Surrogate-model predictions for known or invented materials

When tetragonal radium strontium iron oxide Ra₂SrFe₂O₆ (I4/mmm) is calculated with ML-r²SCAN+U, the vibrational free energy (298 K) is 11 meV/atom.

When tetragonal intermetallic Rh₂Pt₃CuAl₄ (P-4m2) is calculated with ML-r2SCAN, the interband ε2 (1 eV) is 33.1.

We ran ML-r²SCAN and r²SCAN+rVV10 on hexagonal CsGa₄O₆Cl (P6/mmm) and found that its highest polar longitudinal frequency is 792 cm-1.

When K2Te2 (P63/mmc) is calculated with ML-r²SCAN+rVV10, the distance to the next valence band is 0.002 eV.

When triclinic iridium manganese selenide IrMnSe₃ (P1) is calculated with ML-r²SCAN+rVV10, the magnetisation is 0.013 T.

We ran ML-r²SCAN+rVV10 shifted to the HSE06 gap on rhombohedral caesium chlorate (R3) and found that its efficiency of an ideal solar cell 0.5 μm thick by direct absorption is 0.0 %.

We ran ML-r²SCAN+rVV10 on cubic ScPt₃ (111) grown on cubic SrS (100) and found that its shortest distance across is 2.51 Å.

When monoclinic Ca₂LuSbO₆ (P2₁/c) is calculated with ML-r2SCAN, the elastic constant (C13) is 95 GPa.

When amorphous Si80B16Ca4 oxynitride with 58% N is calculated with ML-r²SCAN with HSE06's shift (remark: a learned potential made the glass; this method failed a lab check), the refractive index at 633 nm is 1.795.

When orthorhombic intermetallic Ca₆Ga₅Al (Cmmm) is calculated with ML-r2SCAN, the reflectance (550 nm) is 59.9 %.

We ran ML-r2SCAN on tetragonal yttrium scandium oxide Y₃ScO (I4/mmm) and found that its elastic constant (C13) is 46 GPa.

We ran ML-r2SCAN on trigonal Mg₆P₃HI₂ (P-3m1) and found that its distance to the next valence band is 0.007 eV.

We ran ML-r2SCAN on MgPt6Al8 (R-3) and found that its hydrostatic bulk modulus is 157 GPa.

When Y2GaZn16 (R3m) is calculated with ML-r2SCAN, the interband ε2 (3 eV) is 23.5.

We ran ML-r2SCAN on triclinic tantalum monoarsenide (P1) and found that its mean phonon frequency is 181 cm-1.

When triclinic MgVCrFeWO₈ (P-1) is calculated with ML-r²SCAN+U, the distance to the next conduction band of its spin is 0.07 eV.

When cubic ordered Mg₀.₇₅Cd₀.₂₅S (Pm-3m) is calculated with ML-r²SCAN+rVV10, the vibrational free energy (1000 K) is -339 meV/atom.

When monoclinic Ba₂Hf₆O₁₁N₂ (Cm) is calculated with ML-r2SCAN, the hole mass (along c) is 3.8 m_e.

When the MgS–In₀.₀₆₂₅Al₀.₃₁₂₅Ga₀.₆₂₅As₀.₅P₀.₅ heterointerface on GaP(001) is calculated with ML-HSE06 + SOC, the predicted second layer's gap is 1.84 eV.

When Rb8HfZrO8 (P1) is calculated with ML-HSE06, the reflectance below the gap is 0.0601.

When orthorhombic VZn₂NiMoRh (Cmcm) is calculated with ML-r2SCAN, the reflectance (450 nm) is 61.4 %.

We ran ML-r2SCAN on BaBi2HgS5 (I4/mcm) and found that its density is 6.41 g/cm³.

When rhombohedral Ca₃Si₈H (R-3m) is calculated with ML-r2SCAN, the vibrational free energy (50 K) is 57.2 meV/atom.

We ran ML-r²SCAN shifted to the HSE06 gap + SOC on tetragonal ordered Cs₁.₅K₀.₅Po (P-4m2) and found that its refractive index at long wavelengths is 2.02.